# Output of a DFT surrogate for possibly hypothetical materials (not calculations)

Cs₂SrBr₄ (space group I4/mmm), lithium interstitial | an ML model of the study of a defect (r²SCAN, against HSE06's band edges) (remark: further charges may be stable) | defect formation energy at mid-gap under the most favorable growth conditions: -0.96 eV
a-Si₂₁.₉Mg₁₇.₂O₆₀.₉ | an ML model of a learned potential | density ρ: 2.54 g/cc
ScAg/CdTe (001) interface | ML-DFT (r2SCAN) | energy per unit interface area: -0.52 J/m²
Ni (111)/1L ZrSe₂ junction | ML-r²SCAN+rVV10 | energy per unit area to separate the interface into unrelaxed slabs: 1.33 J/m²